BeGa2Ge2O8 in I41/acd, tetragonal was studied in ML-r²SCAN, where its bulk modulus equals 206 GPa.
Within ML-r²SCAN, glassy Si26.6Mg10.6Sr5.1O35.2N22.5 (remark: a learned potential made the glass) is found to have a formation energy of -2.21 eV/atom.